{"formula": "BeSiAsP", "sg": "R32", "xc": "ML-r²SCAN", "CBM effective mass [m0]": 0.35}
{"formula": "Ba2Fe4GeO10", "sg": "P2/c", "xc": "ML-r2SCAN+U", "remark": "without LO-TO splitting", "highest phonon wavenumber at q = 0 (without LO–TO splitting) [1/cm]": 831}
{"formula": "AgFeO(SeO3)", "sg": "P1", "case": "(100) surface", "xc": "an ML model of the study of adsorption in HSE06+D4 (starting from r2SCAN's structures)", "adsorption energy of hydrogen from HSE06 with the D4 dispersion correction [eV]": -0.58}
{"formula": "monoclinic TmSe(SeH)", "sg": "P21/m, monoclinic", "xc": "ML-r²SCAN", "remark": "without LO-TO splitting", "highest phonon wavenumber at q = 0 (without LO–TO splitting) [1/cm]": 2389}
{"formula": "monoclinic Ca2Si2As3P", "sg": "C2, monoclinic", "case": "point defect V_P, optimal growth conditions for forming the defect", "xc": "ML-r2SCAN+rVV10 with HSE06 band edges", "remark": "further charges may be stable", "formation energy (EF = Eg/2) [eV]": 2.03}
{"formula": "monoclinic La2ScAlO6", "sg": "P21/c, monoclinic", "case": "point defect F_O, optimal growth conditions for forming the defect", "xc": "ML-r2SCAN with HSE06 band edges", "remark": "further charges may be stable", "formation energy (EF = Eg/2) [eV]": -0.65}
{"formula": "(01-12)-oriented rhombohedral Cr3O surface", "sg": "R-3c, rhombohedral", "xc": "ML-r²SCAN", "workfunction [eV]": 3.91}
{"formula": "PdGa/Ga2AsSb(001)", "xc": "ML-r2SCAN with HSE06 band edges", "remark": "this method failed a lab check", "n-type Schottky barrier [eV]": 0.20}
{"formula": "amorphous Si28Sn6Te66", "xc": "an ML model of a learned potential", "ρ [g/cm^3]": 4.55}
{"formula": "BaZrO3(100) (Pm-3m)/YVO4(110) (I41/amd)", "xc": "ML-r2SCAN+rVV10 with HSE06 band edges", "valence-band edge of BaZrO3 above that of YVO4 [eV]": 1.39}
{"formula": "(010)-oriented orthorhombic SrZrGe5 surface", "sg": "Cmc21, orthorhombic", "xc": "ML-r²SCAN", "surface formation energy [J/m2]": 0.68}
{"formula": "Pd3Ta on amorphous HfSiO4", "xc": "ML-r²SCAN", "remark": "a learned potential made the glass; this method failed a lab check", "eWF [eV]": 4.57}